Properties predicted by machine learning for real and hypothetical materials.

Within ML-r²SCAN, Ac2TeO6 (space group Pnma) is found to have a shear modulus of 47.4 GPa. Ir(001) on Sn-ended SrSnO3(010) (orthorhombic perovskite structure) was studied in ML-r2SCAN+rVV10 with HSE06 band edges, where its electron barrier equals 1.37 eV. Within ML-r2SCAN+D3, non-crystalline Ge₃₇Sb₁₇Se₁₇S₂₉ (remark: a learned potential made the glass) is found to have an estimated gap without tail states of 1.36 eV. Within ML-r²SCAN, non-crystalline (Al₂O₃)₀.₄₂₉(SiO₂)₀.₂₄₃(CaO)₀.₂(HfO₂)₀.₁₂₉ (remark: a learned potential made the glass) is found to have a static dielectric constant of 8.9. Within ML-r²SCAN, Al₃ZnAg₉Au₅ (space group P4/mmm) is found to have a bulk modulus of 120 GPa. A (100) slab of Sc₆Ru₅Ga (space group Immm) was studied in ML-RPBE, where its adsorption energy of OH by RPBE equals -1.78 eV. The (001) surface of C9H10AsNO4 (space group P-1) was studied in ML-r²SCAN, where its ionization potential equals 5.98 eV. Within ML-r2SCAN+rVV10, Pt(100)/MoSi₂N₄ monolayer is found to have a unrelaxed work of separation of 0.58 J/m². Within ML-r2SCAN+rVV10 with HSE06 band edges, the PbI₂(0001) (P6₃mc)/RbLaSe₂(10-14) (R-3m) interface, lattice match 2 is found to have a valence offset (film less substrate) of -1.51 eV. Within ML-r²SCAN, a (111) slab of BaRhAuInPb (space group P4/nmm) is found to have a surface energy of 0.74 J/m2. Within ML-r2SCAN, quasi-harmonic to first order, CoReAsO₆ (space group P4₂nm) is found to have a mean linear thermal expansion at 300 K by r2SCAN of 5.5 10⁻⁶/K. Within ML-HSE06, Br replacing Se (Br_Se) in BaAsSe₃ (space group P2₁/c) (remark: further charges may be stable) is found to have a transition level above valence band (0/-1) of 1.30 eV. Within ML-r²SCAN, Mg2TiZn2GaN5 (space group Cc) (remark: without LO-TO splitting) is found to have a highest zone-center phonon of 744 cm-1. RhO₂ (space group P-1) was studied in ML-r2SCAN+rVV10, where its plasma frequency equals 1.00 eV. Within ML-r2SCAN+rVV10, non-crystalline Ni₃₅Ge₂₂Te₆S₃₇ (remark: a learned potential made the glass) is found to have a density of 4.84 g/cm³. Within ML-r2SCAN+D4, the (001) surface of BaPt2Zn4 (space group P42/mnm) is found to have a work function of 2.33 eV.